Approximate values from a learned model (not simulated directly).

Within ML-r²SCAN with HSE06 band edges, Te on As's site in GeAs2 [P43212] (remark: further charges may be stable) is found to have a transition level below conduction band (+1/0) of 0.12 eV.
Sc₃Cu₂Zn₉ [Cmcm] was studied in ML-DFT (r2SCAN), where its colour CIELAB (L*) equals 80.4.
Within ML-hybrid DFT (HSE06), Bi₂(MoO₃)₂(MoO₄) [C2/c] is found to have a volume of 13.2 Å³/atom.
Within ML-r²SCAN+rVV10, Re(0001) on NbO(110) (niobium monoxide structure) (remark: this method failed a lab check) is found to have a contact angle of 80 degrees.
NaLaSbH [P4/nmm] was studied in ML-r²SCAN with spin–orbit coupling, where its valence spin splitting coefficient α equals 0.0000 eV Å.
Within ML-r²SCAN+U and HSE06, Ni2GaSbO6 [R3] is found to have a largest longitudinal d of 3.2 pC/N.
Zn7IrPd5 [R-3m] was studied in ML-DFT (r2SCAN), where its plasmonic quality −ε1/ε2 at 633 nm equals 0.46.
Within ML-DFT (r2SCAN), ScPt₄Sn₆ [I4mm] is found to have an interband ε2 (1.25 eV) of 30.9.